Calculated results with some random noise added

Q: What does approximate HSE06 give for the nearest-neighbour pair of Y at a site normally held by Al and Ga substituting for Al in α-Al2O3 [R-3c]?
A: The neutral complex dissociation energy is 0 eV.

Task: estimate the approximate HSE06 result for P on the Si sublattice next to the Mg_Si substitutional defect in alpha-quartz SiO2 [P3221] (remark: the host may rearrange around Mg_Si–P_Si(+1)).
Answer: transition level below conduction band (+1/0) 6.09 eV

Q: What does approximate HSE06 give for a complex of the Bi_Si substitutional defect and the Ga-on-Si substitution at nearest-neighbour separation in Si-I?
A: The binding energy (positive if they attract) (Fermi level at the valence band's top) is 0.65 eV.

Q: What does approximate HSE06 give for a complex of Be substituting for Al and S replacing a N atom in wurtzite AlN [P63mc]?
A: The binding energy of the complex formed via Be_Al(-1) + S_N(+1) → Be_Al–S_N(0) is 1.14 eV.

Task: estimate the approximate r2SCAN result for N(i) in TiSi2 [Fddd] (C54).
Answer: migration barrier (along [0 1 1]) 0.84 eV

Q: What does approximate r2SCAN give for K interstitial in charge state +1 in Ga2O3 [C2/m] (β-phase)?
A: The long-range migration barrier (along [0 1 0]) is 0.04 eV.

Q: What does approximate HSE06 give for F on O's site next to F on O's site in HfSiO4 [I41/amd] (remark: the host may rearrange around F_O–F_O(-2); the host may rearrange around F_O(-1))?
A: The pair binding energy (F_O(-1) + F_O(-1) → F_O–F_O(-2)) is -0.63 eV.

Q: What does approximate HSE06 give for Y on Ge's site in quartz-type GeO2 (remark: Y_Ge can rearrange into a lower defect)?
A: The transition level for 0/-1 relative to the VBM is 1.58 eV.

Q: What does approximate HSE06 give for one Ga atom in place of a host Hf atom in the first coordination shell of one Ti atom in place of a host Hf atom in Hf0.5Zr0.5O2 in hafnia's polar orthorhombic form, with Hf and Zr in alternate (001) planes?
A: The E_B (neutral) is 0.06 eV.

Task: estimate the approximate HSE06 result for the Cl interstitial, q = +1 in ZrO2 [P21/c] (monoclinic) (remark: The r2SCAN search in 96 sites also met a path whose top is at only about 1.2 eV).
Answer: migration barrier (within the (1 0 0) plane) 1.66 eV

Q: What does approximate HSE06 give for substitutional Cl on the C site complexed with substitutional vanadium on the Si site in 4H-SiC [P63mc, no. 186]?
A: The binding energy (positive if they attract) (Cl_C(+3) + vanadium_Si(0) → Cl_C–vanadium_Si(+3)) is 1.01 eV.

Q: What does approximate HSE06 give for Sn on Hf's site next to a vacancy of Hf in monoclinic HfO2 (remark: the host may rearrange around Sn_Hf–v_Hf(-1); the host may rearrange around Sn_Hf–v_Hf(-2); Sn_Hf–v_Hf can rearrange into a lower defect)?
A: The thermodynamic charge transition level (-1/-2) from the valence band is 1.41 eV.

Q: What does approximate HSE06 give for Fe at a site normally held by Ga immediately neighbouring substitutional Mg on the Ga site in wurtzite GaN [P63mc]?
A: The energy of the 0/-1 transition above the valence band top is 0.12 eV.

Task: estimate the approximate HSE06 result for a single Ge atom replacing La as a nearest neighbour of the O monovacancy in A-La2O3.
Answer: transition level for +1/-1 relative to the VBM 4.12 eV

Task: estimate the approximate HSE06 result for a complex of substitutional molybdenum on the indium sublattice and the indium vacancy in bixbyite In2O3 (remark: at or just beyond a band edge in HSE06).
Answer: 0/-1 level relative to the VBM 2.31 eV

Q: What does approximate HSE06 give for substitutional Mg on the Ti sublattice beside substitutional Ga on the Ti sublattice in rutile TiO2 [P42/mnm] (remark: sensitive to the host's soft mode; the host may rearrange around Ga_Ti–Mg_Ti(+2))?
A: The equilibrium binding energy at the host's own trapped hole's level is 0.12 eV.

Q: What does approximate HSE06 give for a vacancy on the Ca sublattice and Na substituting for Ca side by side in fluorite CaF2 (remark: the host may rearrange around Na_Ca–v_Ca(0); the host may rearrange around v_Ca(0))?
A: The reaction energy gain for Na_Ca(0) + v_Ca(0) → Na_Ca–v_Ca(0) is 1.26 eV.

Task: estimate the approximate r2SCAN result for Ti_Ta bound to a nearest-neighbour Ta vacancy in TaC [Fm-3m] (rock-salt) (remark: The lowest form has the vacancy as far from the guest as the definition allows, so they may repel, and be kept together only by the definition).
Answer: migration energy (in all three dimensions) 5 eV

Q: What does approximate HSE06 give for the nearest-neighbour configuration of Hf at a site normally held by Si and the Mg_Si substitutional defect in β-Si3N4 [P63/m]?
A: The binding energy with pair and constituents neutral is -0.11 eV.

Q: What does approximate HSE06 give for C on B's site next to Si on B's site in h-BN [P63/mmc]?
A: The binding energy (positive if they attract) (C_B(0) + Si_B(0) → C_B–Si_B(0)) is 0.56 eV.

Q: What does approximate HSE06 give for a complex of an aluminum atom occupying a zinc site and chlorine at a tellurium site in cubic ZnTe (remark: Al_Zn–Cl_Te(-2) can rearrange into a lower defect; the host may rearrange around Al_Zn–Cl_Te(-2); Al_Zn–Cl_Te can rearrange into a lower defect; the host may rearrange around Cl_Te(-1))?
A: The energy released by the reaction Al_Zn(+1) + Cl_Te(-1) + 2 e⁻ → Al_Zn–Cl_Te(-2) is 0.65 eV.

Task: estimate the approximate HSE06 result for interstitial P diffusion in SrTiO3 [I4/mcm] (tetragonal, charge +5).
Answer: energy barrier for diffusion (excluding formation) (in all three dimensions) 2.6 eV

Task: estimate the approximate HSE06 result for the P_Ge-V_Ge complex in SiGe, ordered as zinc blende (the real alloy is random) (remark: P_Ge–v_Ge(+1) can rearrange into a lower defect; P_Ge–v_Ge(0) can rearrange into a lower defect; P_Ge–v_Ge can rearrange into a lower defect).
Answer: +1/0 ionization level above the VBM 0.25 eV

Q: What does approximate HSE06 give for a complex of the oxygen vacancy and a vacant oxygen site in cubic Sc2O3?
A: The binding energy associated with v_O(0) + v_O(0) → v_O–v_O(0) is 0.31 eV.